## MnAlFeCo3 (R-3, No. 148)
ML-DFT-r2SCAN results
shear modulus: 121 GPa

## Ti2Re2C2N (Pmmm, No. 47)
ML-DFT-r2SCAN results
ρ(300 K): 24.6 μΩ cm

## junction between In0.375Al0.1875Ga0.4375Sb and CdTe0.6875S0.3125, pseudomorphic on GaSb(001)
ML-HSE06+SOC results
remark: this method failed a lab check
conduction-band edge of CdS0.3125Te0.6875 above that of In0.375Al0.1875Ga0.4375Sb: -0.39 eV

## Li in Al at 500 K
ML-DFT-r2SCAN results
intergranular segregation free energy: -0.22 eV

## Ca2Rh3IrAs4 (P-4m2, No. 115)
ML-DFT-r2SCAN results
enthalpy of formation: -0.81 eV atom⁻¹

## film of NaMgF3 (001) [Pnma] on BaI2 (101) [Pnma]
ML-r2SCAN+rVV10 results
remark: this method failed a lab check
work of separation W_sep: 0.48 J m⁻²

## a-Ge12Si15Te73
ML-DFT-r2SCAN results
remark: a learned potential made the glass
static dielectric constant: 18.5

## Tl4Cu5Sc9S18 (P31m, No. 157)
ML-G0W0 with spin-orbit coupling results
estimated bandgap energy: 1.63 eV